Machine-learning estimates for real and hypothetical materials.

When (Sc0.68B0.21Al0.11)2O3 glass is calculated with ML-r2SCAN with HSE06's shift (remark: a learned potential made the glass; this method failed a lab check), the estimated band gap energy by the Tauc method is 5.66 eV.